Surrogate-model predictions

[ML-predicted r2SCAN+rVV10] Pt (111)/ScPt3 (100) interface: ideal work of separation = 4.47 J m-2